rock-salt potassium fluoride (100)/trigonal selenium (10-10) interface by ML-r2SCAN+rVV10 with HSE06 band edges → valence offset (film less substrate) -2.83 eV
TlIn3Pb2C4O16 (R3m) by ML-r2SCAN → hole mass 6.7 m_e
orthorhombic AlLaSe3 (Cmc2_1) by ML-r2SCAN+rVV10 → estimated band gap 1.93 eV
Re3Pb on a-Al2O3 by ML-r2SCAN (remark: a learned potential made the glass; this method failed a lab check) → effective work function 4.45 eV
La6IrCu2 (Immm) by ML-r2SCAN → formation energy -0.26 eV per atom
Immm Sr2PdO3(001) on Amm2 La4O4Se3(010) by ML-r2SCAN+rVV10 (remark: this method failed a lab check) → work of separation 0.89 J/m²
monoclinic Al4CdSb4Se (P2/c), 300 K by ML-r2SCAN+rVV10 → isotopically pure lattice thermal conductivity 7.5 W/(m K)
rhombohedral ZnHg4Te5 (R3m), Hg_Zn + Zn_Hg antisite pair, charge: 0 by ML-r2SCAN+rVV10 → energy to exchange two nearby atoms -0.09 eV